ML estimates for possibly hypothetical materials (not simulated directly)

Formula  Space group  Theory  Result
Pd$_{6}$Zn$_{2}$Be  P-62m, hexagonal  ML-r²SCAN  ħω_p 5.23 eV
SrY4Ge5  P4/mmm  ML-r²SCAN  ħω_p 4.11 eV
Ca3Ga5Bi3Ir3Rh  R3c  ML-r²SCAN  ħω_p 2.96 eV
Ba$_{2}$AuCu  P2$_{1}$/m, monoclinic  ML-r²SCAN  ħω_p 3.21 eV
Ti13Sn4Ir2O8  P-6m2  ML-r²SCAN  ħω_p 2.84 eV
Rh5AuIn4  P4/mmm  ML-r²SCAN  ħω_p 3.99 eV
ScTaNb$_{2}$CoIr  Ima2, orthorhombic  ML-r²SCAN  ħω_p 2.89 eV
Sr$_{2}$La$_{5}$In$_{14}$Ru$_{3}$  Pnma, orthorhombic  ML-r²SCAN  ħω_p 1.83 eV
Sm$_{2}$Rh$_{2}$C$_{3}$  C2/m, monoclinic  ML-r²SCAN  ħω_p 3.11 eV
V6CrCo  Pm-3  ML-r²SCAN  ħω_p 3.31 eV
ZrSc4Zn5Co2Au4  C2/c  ML-r²SCAN  ħω_p 2.36 eV
Mg6In3Fe2Co  P-3m1  ML-r2SCAN, from the Fermi surface  mean free-carrier plasma frequency ω$_{pl}$ 2.79 eV
CaAl4TeMo3W  P2/m  ML-r²SCAN  ħω_p 2.59 eV
O$_{2}$VIr  P4$_{2}$/mmc, tetragonal  ML-r²SCAN  ħω_p 4.67 eV
Sc$_{3}$VCo$_{4}$  P4/mmm, tetragonal  ML-r²SCAN  ħω_p 3.48 eV
Pd3Ga2As  Cmcm  ML-r²SCAN  ħω_p 4.86 eV
Ta9Ti3Te18PbBr6  C2/m  ML-r2SCAN+rVV10, from the Fermi surface  mean free-carrier plasma frequency ω$_{pl}$ 1.09 eV
La6Lu9V12Ni6Ge19  Cmcm  ML-r²SCAN  ħω_p 1.26 eV
Y$_{2}$PtSn  Amm2, orthorhombic  ML-r²SCAN  ħω_p 3.12 eV
Hf$_{3}$TiGe$_{3}$Ir$_{2}$Pt$_{7}$  P-62m, hexagonal  ML-r²SCAN  ħω_p 2.59 eV
Zr$_{5}$PtW$_{3}$  C2/m, monoclinic  ML-r²SCAN  ħω_p 3.31 eV
Rh8Bi3Te4S  R-3m  ML-r²SCAN  ħω_p 3.33 eV
Mg$_{5}$HfRh$_{6}$  Cmmm, orthorhombic  ML-r²SCAN  ħω_p 5.49 eV
Sr$_{2}$Ga$_{7}$Ge  P-4m2, tetragonal  ML-r²SCAN  ħω_p 5.09 eV
VMo$_{2}$Si$_{6}$  C222, orthorhombic  ML-r²SCAN  ħω_p 2.26 eV
Sc$_{12}$In$_{3}$S$_{11}$  R-3m, rhombohedral  ML-r2SCAN+rVV10, from the Fermi surface  mean free-carrier plasma frequency ω$_{pl}$ 2.65 eV
ZnAlSi  P4/nmm, tetragonal  ML-r²SCAN  ħω_p 8.84 eV
CaMg$_{4}$Ga$_{2}$  Cmmm, orthorhombic  ML-r²SCAN  ħω_p 5.77 eV
La$_{2}$YTl$_{6}$Hg$_{3}$  P3m1, trigonal  ML-r²SCAN  ħω_p 3.25 eV
Hf$_{3}$Ti$_{2}$TaN$_{6}$  Cm, monoclinic  ML-r²SCAN  ħω_p 6.09 eV
Mo2CoRh5  Amm2  ML-r²SCAN  ħω_p 3.31 eV
Ni9InSi2  P4/mmm  ML-r²SCAN  ħω_p 2.39 eV